InGa2As3 (Cc), Si on Ga's site, in the growth that favours it most by ML-r²SCAN+rVV10 with HSE06 band edges (remark: further charges may be stable) → formation energy ΔE$_f$ with the Fermi level at the center of the bandgap 0.2 eV
Ga$_3$Sr$_3$Ge$_2$ (Cmcm) by ML-r2SCAN meta-GGA → plasma frequency ω$_p$ 2.5 eV
Y2MgSe4 (Fd-3m), (111) surface, from the bulk band edges by ML-r²SCAN+rVV10 → IP 5.2 eV
amorphous Si69B28Al3 oxynitride with 17% N by ML-r²SCAN+rVV10 (remark: a learned potential made the glass) → density 2.2 g cm⁻³
RuAl(110)–Sb$_2$O$_3$(100) interface by ML-r²SCAN+rVV10 (remark: this method failed a lab check) → W$_{sep}$ 0.8 J/m²
TaCrSr$_2$O$_6$ (P2$_1$/c) by ML-r2SCAN meta-GGA → static relative permittivity 22
Si(110) with a Ta$_2$Ni overlayer, with segregated Te by ML-r²SCAN with HSE06 band edges (remark: this method failed a lab check) → n-type barrier height 0.3 eV
Cd$_8$Te$_3$Se$_4$S (P$\bar{1}$), Cd diffusion via vacancies, ion charge: 2, path: the easiest by ML-HSE06 on a learned potential's paths → migration energy 0.8 eV
LaIr3B2 (P6/mmm), (10-11) surface by ML-RPBE → ΔE_C (RPBE) 2.2 eV
amorphous Sb37Ge22Se21Te20 by ML-r²SCAN+rVV10 (remark: a learned potential made the glass) → density 5.5 g cm⁻³
Co$_3$Fe$_2$ (103) (I4/mmm) by ML-r2SCAN meta-GGA → surface energy 2.9 J/m²
Al$_2$O$_3$ with a Mo$_3$Ag overlayer, interfacial oxygen 4.5 nm⁻² by ML-r2SCAN meta-GGA (remark: a learned potential made the glass) → unrelaxed work of adhesion 2.0 J/m²
Au$_5$FeMnGd$_3$O$_{15}$ (P2$_1$/c) by ML-r²SCAN+U and HSE06 → static relative permittivity 14
SnAgTb (P6$_3$mc) by ML-r2SCAN meta-GGA → electron-phonon resistivity at 300 K 30 uOhm cm
Al$_2$BaSb$_2$O$_7$ (R32), O vacancy defect (v$_{O}$) by ML-DD-RSH-CAM (remark: further charges may be stable) → (0/+) charge transition level above the VBM 2.7 eV
F-terminated diamond(110) with a Cu$_2$Sb overlayer by ML-r2SCAN meta-GGA → interface energy -4.1 J/m²
amorphous CoFeTa (atomic ratio Co:Fe:Ta = 78:14:8) by ML-r2SCAN meta-GGA (remark: a learned potential made the glass) → density 9.8 g cm⁻³
Ni(111)–HfN(001) interface by ML-r²SCAN+rVV10 (remark: this method failed a lab check) → W$_{sep}$ 3.7 J/m²
CaMn$_2$La$_2$ (Cmmm) by ML-r²SCAN+rVV10 → elastic shear modulus 17 GPa
Re$_3$TiC$_4$ (Cm) by ML-r2SCAN meta-GGA → bulk modulus 351 GPa
PbC$_{10}$N$_2$H$_8$Br$_2$ (C2/m), C diffusion via vacancies, ion charge: 1, path: the easiest by ML-r²SCAN+rVV10 on a learned potential's paths → migration energy 0.9 eV
Bi(0001)–MgAl$_2$O$_4$(001) interface by ML-r²SCAN+rVV10 with HSE06 band edges → n-type barrier height 3.5 eV
amorphous Al$_{25.6}$Si$_{10.7}$Sr$_{1.9}$O$_{61.8}$ by ML-r2SCAN meta-GGA (remark: a learned potential made the glass) → energy of formation per atom -3.1 eV/atom
GaCo$_4$Y$_4$ (C2/m) by ML-r²SCAN+rVV10 → estimated band gap 0.0 eV